Learned estimates of DFT results (not simulated directly)

Calculations on Cl on S's site in PtS2 (R-3m) with ML-HSE06 (remark: further charges may be stable) yield a (+1/0) thermodynamic transition level above the valence band edge of 1.24 eV.
Calculations on intermetallic La13Zr11ScIn2 (P-31m) with ML-r2SCAN yield a plasma frequency of 2.36 eV.
With ML-HSE06, we obtain for La2InH (lanthanum indium hydride) (P4/nmm) a predicted band gap Eg of 0.00 eV.
Calculations on amorphous Si–B–H (21 at.% Si, 52 at.% B and 27 at.% H, density 2.141 g/cm³) with ML-r2SCAN (remark: a learned potential made the glass) yield a static dielectric constant ε0 of 14.4.
With ML-r2SCAN, we obtain for a Re3Ru/SiO2 gate stack (remark: a learned potential made the glass; this method failed a lab check) an effective work function of 4.26 eV.
With ML-r2SCAN, we obtain for the As1 O3 Rb1 (11-20) surface (R3c) a surface energy per unit area of 0.26 J m⁻².
Calculations on the C14H8S2 (010) surface (P21/c) with ML-r2SCAN yield an ionisation energy of 4.99 eV.
Calculations on Ca3Y8Hf4N15 (calcium yttrium hafnium nitride) (Pmmm) with ML-r2SCAN yield a ρ(300 K) of 37.1 μΩ·cm.